Approximate values from a learned model for known or invented materials (not calculations)

Ca2Sc14BiOs7Pd9 (Pm, No. 6) by ML-r²SCAN+rVV10 → shear modulus G 49 GPa
Sr4HfN4 (P-1) by ML-r2SCAN → shear modulus G 33.5 GPa
Ti2CuAgO4 (P1, No. 1) by ML-r²SCAN+U → Drude plasma energy ħΩ_p 1.94 eV
Si-terminated A15-structured trimolybdenum silicide (110) covered by thallium(0001) by ML-r²SCAN+rVV10 (remark: this method failed a lab check) → work of interfacial separation per unit area 1.37 J m-2
Ca2SnGeTe4 (P2/m), temperature: 300 by ML-r²SCAN+rVV10 → average lattice thermal conductivity κ_L at room temperature without isotope scattering (Boltzmann transport equation, r2SCAN) 1.42 W/m·K
Cs2TiInSiS6 (Cmcm, No. 63) by ML-r²SCAN+rVV10 → average linear thermal expansivity at room temperature 19.9 ppm/K
Ca2Ag2In (P4/mbm, No. 127) by ML-r2SCAN → ΔH_f -0.38 eV/atom
Ta2B (I4/mmm), (111) surface by ML-r²SCAN+rVV10 → electron work function 4.60 eV